Surrogate-model predictions

cubic TiNiSn(110) on a PbFCl-type CaHBr(001) substrate by ML-r2SCAN+rVV10 => work of separation 0.3 J/m²
Pm-3m Cu3Au(100) on F-43m GaN(110) by ML-r2SCAN+rVV10 (remark: this method failed a lab check: work of separation) => work of separation 2.1 J/m²